Values estimated by a neural network for known or invented materials (not simulated directly):

| crystal | space group | theory | σ_abs/V for a small spherical nanoparticle in water at λ = 400–700 nm [μm²/μm³] |
|---|---|---|---|
| BaCa5Mg6 | Cmmm | ML-r²SCAN | 33.0 |
| Y5TiAg4 | P4/mmm | ML-r²SCAN | 28.2 |
| Nb2CuRh | P4/mmm, no. 123 | ML-r²SCAN | 13.8 |
| PtSi12Au3 | P4/mmm, no. 123 | ML-r²SCAN | 10.2 |
| Sc5Hf4Zn | P4/mmm, no. 123 | ML-r²SCAN | 18.8 |
| PdNiRu4 | P-4m2, no. 115 | ML-r²SCAN | 6.61 |
| Ba2MgNi2 | Immm | ML-r²SCAN | 19.4 |
| SrSnGe | P63/mmc, no. 194 | ML-r²SCAN | 8.80 |